Surrogate-model predictions

- interface between Re(0001) and MgCO3(10−14): surrogate r2SCAN+rVV10 (remark: this method failed a lab check: a work of adhesion's change between two substrates) ideal work of separation 0.7 J m⁻²
- Cs2SnCl6(111)/RbNdS2(0001) junction: surrogate r2SCAN+rVV10 ideal work of separation 0.3 J m⁻²
- TiB2(10-11)/AlTaO4(001) junction: surrogate r2SCAN+rVV10 (remark: this method failed a lab check: work of separation) ideal work of separation 1.6 J m⁻²
- AlB2(0001)/Ti3InN(111) junction: surrogate r2SCAN+rVV10 ideal work of separation 5.5 J m⁻²
- IrSi(010)/ThIr5(10-10) junction: surrogate r2SCAN+rVV10 ideal work of separation 3.9 J m⁻²
- CuAu(001)/Gd2BiO2(101) junction: surrogate r2SCAN+rVV10 ideal work of separation 1.6 J m⁻²
- hexagonal NbN(10-10)/W2B(211) junction: surrogate r2SCAN+rVV10 ideal work of separation 3.2 J m⁻²
- interface between Sc(0001) and Ni2Si(210): surrogate r2SCAN+rVV10 (remark: this method has passed no lab check, and failed one on pairs that react) ideal work of separation 3.7 J m⁻²
- BeSiN2(100)/SrGa4O7(100) junction: surrogate r2SCAN+rVV10 ideal work of separation 2.9 J m⁻²
- TiNiSn(110)/Cu2HgSiTe4(110) junction: surrogate r2SCAN+rVV10 ideal work of separation 2 J m⁻²
- P63/mmc Mg(10-11) on Pm-3m YZn(100): surrogate r2SCAN+rVV10 ideal work of separation 1.9 J m⁻²
- NdPt2(110)/BaSe(100) junction: surrogate r2SCAN+rVV10 (remark: this method failed a lab check: work of separation) ideal work of separation 1.1 J m⁻²
- Cr2AlC(0001)/VN(100) junction: surrogate r2SCAN+rVV10 ideal work of separation 3.4 J m⁻²
- SrMg(100)/Cr3C2(001) junction: surrogate r2SCAN+rVV10 ideal work of separation 2.3 J m⁻²
- TiRu(100)/TiW(110) [bcc (110)] junction: surrogate r2SCAN+rVV10 ideal work of separation 5.1 J m⁻²
- P63/m Nb3Te4(10-10) on I41/a SrMoO4(001): surrogate r2SCAN+rVV10 (remark: this method failed a lab check: work of separation) ideal work of separation 0.9 J m⁻²